# Surrogate-model predictions

Within ML-r2SCAN+rVV10, C8H10N6O2 [P2_1/c] is found to have a hole effective mass of 5.5 m₀. Co4DyBaO7 [Cmc2_1] was studied in ML-r2SCAN+U, where its hole effective mass equals 7.0 m₀. Ni5HfO4(BO3)2 [Pmc21] was studied in ML-r2SCAN+U, where its hole effective mass equals 2.72 m₀. PbVYbSe2O10 [P-1] was studied in ML-r2SCAN, where its hole effective mass equals 9.6 m₀. Ra2UO10P2 [C2/m] was studied in ML-r2SCAN, where its hole effective mass equals 7.3 m₀. Within ML-r2SCAN+rVV10, AcCeCs2S4 [P2/m] is found to have a hole effective mass of 35 m₀. Within ML-r2SCAN+rVV10, AsPSe3 [Ima2] is found to have a hole effective mass of 1.30 m₀. Within ML-r2SCAN+U, Ni3CdMg16O20 [R-3m] is found to have a hole effective mass of 3.8 m₀.